Estimated by a model fitted to DFT

| Crystal | Symmetry | System | Theory | Remark | Result |
|---|---|---|---|---|---|
| 4H-SiC | P63mc | Al on C's site next to interstitial N | ML-predicted HSE06 | shallow levels aren't counted | (+2/+1) double donor level above the valence band 0.98 eV |
| ferroelectric orthorhombic HfO$_2$ | - | In$_{Hf}$–Se$_{O}$ pair | surrogate HSE06 | shallow levels aren't counted | (+3/+1) transition level above the valence band 1.32 eV |